Properties predicted by machine learning for possibly hypothetical materials (not first-principles results):

According to ML-HSE06 hybrid DFT, a Ca3GeO5(100) slab (P4/ncc) (from the bulk band edges) has an ionization potential of 4.74 eV.
At the ML-HSE06 hybrid DFT level, a Cd8Ga8BiP7S8(001) slab (P1) (from the bulk band edges) shows an ionization potential of 5.23 eV.
According to ML-r2SCAN+U, a La15Cu16InO48(5-4-13) slab (R3) (from the bulk band edges) has an ionization potential of 5.88 eV.
According to ML-r2SCAN meta-GGA, a Li4Ba3Si2N6(20-1) slab (C2/m) (from the bulk band edges) has an ionization potential of 1.92 eV.